# Surrogate-model predictions for known or invented materials (not calculations)

amorphous Ga13As8Te79 / ML-r²SCAN+D3 (remark: a learned potential made the glass) / estimated energy gap excluding band tails 0.91 eV
CoAl(110) bonded to B-type pentoxide-structured Nb$_2$O$_5$(100) / ML-r²SCAN+rVV10 (remark: this method failed a lab check) / work of separation (WoS) 1.33 J/m2
amorphous As$_{0.53}$Te$_{0.31}$Se$_{0.16}$ / ML-r2SCAN (remark: a learned potential made the glass) / ε(0) 19.4
amorphous B$_{0.84}$Nb$_{0.16}$O$_{1.66}$ / ML-r²SCAN+rVV10 (remark: a learned potential made the glass) / elastic modulus 38.0 GPa
As$_2$BiCs$_4$KSi (space group #11) / ML-r2SCAN / high-frequency dielectric constant 6.00
amorphous Nb$_{0.87}$W$_{0.13}$O$_{2.56}$ / ML-r²SCAN+rVV10 (remark: a learned potential made the glass) / ρ 4.18 g/cm^3
Ba2YAg2 (space group P4/mbm), neutral Ag vacancy, Ag-rich / ML-r2SCAN / E$_{form}$ 0.76 eV
Mn$_3$RhAs$_4$ (manganese rhodium arsenide) (space group #10) / ML-r2SCAN / estimated bandgap energy 0.00 eV
I4/mmm NbGa$_3$(101) contact on P4$_2$/nmc ZrO$_2$(001) / ML-r²SCAN+rVV10 with HSE06 band edges (remark: this method failed a lab check) / Schottky barrier height for electrons 1.14 eV
interface of Ga$_{0.25}$In$_{0.75}$As with Hg$_{0.5625}$Cd$_{0.4375}$S$_{0.5625}$Se$_{0.4375}$ on a (001) InP substrate / ML-HSE06 + SOC (remark: this method failed a lab check) / E$_v$(In$_{0.75}$Ga$_{0.25}$As) - E$_v$(Hg$_{0.5625}$Cd$_{0.4375}$S$_{0.5625}$Se$_{0.4375}$) 0.60 eV
Sr$_3$Au$_2$Ge$_7$ (strontium gold germanide) (space group #10) / ML-r2SCAN / estimated bandgap energy 0.00 eV
Zn3BeS4 (space group P-43m) / ML-HSE06 with spin-orbit coupling where it matters, averaged at 300 K, over all directions / direction-averaged hole mass from HSE06 0.78 m0
ZrCu4As2O8 (space group P42/mbc) / ML-r2SCAN / hole mass 5.4 m0
Sr$_2$ZnS$_3$ (strontium zinc sulfide) (space group #62), aluminum atom occupying a zinc lattice site (AlZn) / ML-HSE06 (remark: further charges may be stable) / donor level (+/0) above E$_v$ 3.24 eV
Ca$_3$Mo$_3$O$_{22}$PdTi$_4$ (space group #8), (20$\bar{1}$) facet / ML-r2SCAN / γ$_{surf}$ 0.78 J/m2
HfH2 on GaP(110) / ML-r²SCAN with HSE06 band edges (remark: this method failed a lab check) / Schottky barrier height for electrons 1.06 eV